| crystal | space group | theory | remark | result |
|---|---|---|---|---|
| Ce2MnPdO8 | Cmmm | ML-r2SCAN | - | predicted band-gap energy 0.43 eV |
| 4H SiC(10-10) on a BaMg2Sb2(10-11) (P-3m1) substrate | - | ML-r2SCAN+rVV10 with HSE06 band edges | - | VBO (SiC relative to BaMg2Sb2) -1.14 eV |
| Sc0.7Ga0.3O1.5 on GaN | - | ML-r2SCAN with hybrid band edges | a learned potential made the glass; this method failed a lab check | CBO (Sc0.7Ga0.3O1.5 relative to GaN) 1.47 eV |
| C7H7BrN2O | P-1 | ML-r2SCAN+rVV10 | - | conduction-band effective mass 5.1 mₑ |
| PdSi(011) (Pnma)/Mg2NF(001) (I41/amd) contact | - | ML-r2SCAN+rVV10 with HSE06 band edges | this method failed a lab check | Schottky barrier height for electrons 1.38 eV |
| TlGeCl3 | P212121 | ML-r2SCAN+rVV10 | without LO-TO splitting | top zone-centre optical mode 309 1/cm |
| CuPd(110) in contact with CaSnO3(001) | - | ML-r2SCAN+rVV10 | this method failed a lab check | reversible work per unit area to separate the interface into two free surfaces 1.55 J/m2 |
| In0.125Al0.3125Ga0.5625N–AlGaN (Al fraction 0.0625) heterointerface, pseudomorphic on Al0.5Ga0.5N(0001) | - | ML-HSE06 with spin–orbit coupling | this method failed a lab check | CBO (Al0.0625Ga0.9375N relative to In0.125Al0.3125Ga0.5625N) 0.11 eV |
| NiNb4Se8 | P63/mmc | ML-r2SCAN | - | predicted band-gap energy 0.00 eV |
| amorphous SiO2/HfO2 with an oxide layer of 75% Sm and 25% Nb | - | ML-r2SCAN | a learned potential made the glass; this method failed a lab check; the HfO2 is largely crystalline | shift in threshold voltage -0.357 V |
| AgZnLuTe3(110) | C2221 | ML-r2SCAN | - | ionization energy 5.42 eV |
| YB2 on ZnO(0001) | - | ML-r2SCAN | - | interfacial energy γ -4.87 J/m2 |